Please note that all values here are machine-learned estimates of the indicated method's results, not actual calculations or measurements. Some random noise has been added.

ML-HSE06 | a single B adatom as a nearest neighbour of an extra Co atom on the monolayer in single-layer WSe2 | binding energy (energy released when two neutral defects form a neutral pair) | 1.71 eV
ML-HSE06 binding energy (positive = bound) for neutral pair from neutral constituents for the Pd_i–Zr_Ca complex in CaF2 (Fm-3m): 1.0 eV.
With the ML-HSE06 functional, the pair binding energy (energy of the isolated neutral defects minus that of the neutral pair) for a defect pair in single-layer WS2 with a vacancy on the W sublattice next to the In_W substitutional defect works out to 0.8 eV.
For a P–Au defect pair (P_C–Auᵢ) in 4H-silicon carbide (P6₃mc), we find the ML-HSE06 binding energy Eb for neutral pair from neutral constituents (energy cost of separating the pair) to be 1.9 eV.
For reference, the ML-HSE06 binding energy of the complex for neutral defects (positive = bound) for an As-for-S substitution complexed with interstitial Co (As(S)–Coᵢ) in 2H-tungsten(IV) sulfide (P6₃/mmc, No. 194) is 1.4 eV.
The ML-HSE06 defect binding energy (pair and separate parts all uncharged, positive means bound) for the product of the Li adatom falling into the S vacancy in single-layer MoS2 is 1.73 eV.
Using ML-HSE06, we find that the binding energy for neutral pair from neutral constituents (positive means attraction) for a C–S defect pair (C_{Ga}–Sᵢ) in beta-gallium(III) oxide is 2.8 eV.
Q: What is the ML-HSE06 binding energy of the complex (neutral defects, energy cost of separating the pair) for Se_O-Mo_i in m-hafnia? A: 0.4 eV.
For Bi on As's site next to interstitial Ni in zinc-blende GaAs (F-43m), the ML-HSE06 pairing energy for neutral pair from neutral constituents (positive = bound) is 0.0 eV.
ML-HSE06 puts the E_b for neutral defects (isolated defects minus complex) for Cr replacing Sn paired with a Sn-site vacancy (Cr_Sn–V_Sn) in α-tin monoxide at about 1.39 eV.
Within the ML-HSE06 approximation, the binding energy (positive if they attract) (between neutral defects) for the W–Hf complex (W_Y–Hf_i) in C-type yttria takes the value 2.00 eV.
Applied to an aluminum interstitial next to a niobium-for-silicon substitution in HfSiO4 (hafnium orthosilicate) (#141), ML-HSE06 gives the Eb (positive if bound) for neutral defects as about 0.38 eV.
This section concerns a vacancy of Mo next to Br on S's site in 2H-MoS2 (P63/mmc), whose binding energy E$_b$ (isolated defects minus complex) for neutral pair from neutral constituents in ML-HSE06 is 1.8 eV.
Entry for the H-Ag pair (H_O–Ag_i) in rutile GeO2 (P42/mnm): ML-HSE06 binding energy of the complex for neutral pair from neutral constituents (positive if bound) = about 3.3 eV.
With the ML-HSE06 functional, the complex binding energy for neutral pair from neutral constituents (positive means attraction) for a complex of an interstitial Pd atom and an interstitial Pt atom in rutile (TiO2) works out to about 0.4 eV.
